## B2Se2S [I41md], Se on B's site
ML-HSE06 results
remark: further charges may be stable
acceptor level (0/−) below E$_c$: 1.35 eV

## MgZn$_2$S$_3$ [Cc], Pb on the Zn site
ML-r²SCAN with HSE06 band edges results
remark: further charges may be stable
acceptor level (0/−) below E$_c$: 0.49 eV

## AgInTeS [Cc], Mg on In's site
ML-r²SCAN+rVV10 with HSE06 band edges results
remark: further charges may be stable
acceptor level (0/−) below E$_c$: 1.13 eV

## ordered In$_{0.5}$Ga$_{0.5}$P [P-4m2], O on the P site
ML-r²SCAN with HSE06 band edges results
remark: further charges may be stable
acceptor level (0/−) below E$_c$: 0.44 eV

## AlSb [P63mc], Sn on Sb's site
ML-r²SCAN+rVV10 with HSE06 band edges results
remark: further charges may be stable
acceptor level (0/−) below E$_c$: 1.54 eV

## ordered SnTe$_{0.5}$Se$_{0.25}$S$_{0.25}$ [P2$_1$/c], interstitial H
ML-HSE06 results
remark: further charges may be stable
acceptor level (0/−) below E$_c$: 0.21 eV

## ScNbO$_4$ [P2/c], Nb self-interstitial
ML-r²SCAN with HSE06 band edges results
remark: further charges may be stable
acceptor level (0/−) below E$_c$: 0.85 eV

## Tl$_2$Bi$_2$(SeO$_3$)$_3$F$_2$ [Cm], N on the O site
ML-HSE06 results
remark: further charges may be stable
acceptor level (0/−) below E$_c$: 2.98 eV

## ordered MgBr$_{0.5}$Cl$_{1.5}$ [R-3m], O on the Br site
ML-HSE06 results
remark: further charges may be stable
acceptor level (0/−) below E$_c$: 4.66 eV

## LaSiBO$_5$ [P3$_1$], Zr on the La site
ML-r²SCAN with HSE06 band edges results
remark: further charges may be stable
acceptor level (0/−) below E$_c$: 1.08 eV

## MoTe$_2$ [P6$_3$/mmc], Se on the Te site
ML-r²SCAN+rVV10 with HSE06 band edges results
remark: further charges may be stable
acceptor level (0/−) below E$_c$: 0.08 eV

## SrCuTeF [P4/nmm], Co on Sr's site
ML-HSE06 results
remark: further charges may be stable
acceptor level (0/−) below E$_c$: 1.31 eV

## HfNiSn [F-43m], Ga on the Sn site
ML-HSE06 results
remark: further charges may be stable
acceptor level (0/−) below E$_c$: 0.43 eV

## ordered Ge$_{0.1875}$Si$_{0.8125}$ [P1], Mn on the Ge site
ML-HSE06 results
remark: further charges may be stable
acceptor level (0/−) below E$_c$: 0.38 eV

## CsDyS$_4$ [P4/nbm], N on the S site
ML-r²SCAN+rVV10 with HSE06 band edges results
remark: further charges may be stable; 4f levels left out
acceptor level (0/−) below E$_c$: 1.31 eV

## Li$_3$SbO$_4$ [P2/c], N on the O site
ML-r²SCAN with HSE06 band edges results
remark: further charges may be stable
acceptor level (0/−) below E$_c$: 2.90 eV

## CdCr3S4 [Pmn21], As on Cr's site
ML-HSE06 results
remark: further charges may be stable
acceptor level (0/−) below E$_c$: 0.64 eV

## ordered Ga$_{0.875}$Al$_{0.125}$P [F-43m], Mg on the Al site
ML-DD-RSH-CAM results
remark: further charges may be stable
acceptor level (0/−) below E$_c$: 2.26 eV

## MgSiAs$_2$ [I-42d], Li on the Mg site
ML-HSE06 results
remark: further charges may be stable
acceptor level (0/−) below E$_c$: 1.74 eV

## CaSO4 [I41/a], interstitial H
ML-r²SCAN with HSE06 band edges results
remark: further charges may be stable
acceptor level (0/−) below E$_c$: 3.75 eV

## ZnP$_2$S$_6$ [C2/c], N on the S site
ML-r²SCAN with HSE06 band edges results
remark: further charges may be stable
acceptor level (0/−) below E$_c$: 2.43 eV

## FeTe$_2$ [Pnnm], As on the Te site
ML-r²SCAN with HSE06 band edges results
remark: further charges may be stable
acceptor level (0/−) below E$_c$: 0.95 eV

## Ca$_3$Cu$_2$SiSe$_2$S$_2$O$_2$ [I4/m], Al on the Si site
ML-r²SCAN with HSE06 band edges results
remark: further charges may be stable
acceptor level (0/−) below E$_c$: 2.65 eV

## CaAgSb [Pnma], C on the Sb site
ML-HSE06 results
remark: further charges may be stable
acceptor level (0/−) below E$_c$: 0.42 eV